Output of a DFT surrogate for known or invented materials (not first-principles results):

According to ML-r²SCAN shifted to the HSE06 gap, orthorhombic CuK2ClF3 [Aea2, No. 41] has a n (E ∥ c, λ = 589 nm) of 1.54. At the ML-r²SCAN+U level, tetragonal Ni2Bi3O7 [I4/mmm, No. 139] shows an average elastic wave velocity vm of 2.80 km/s.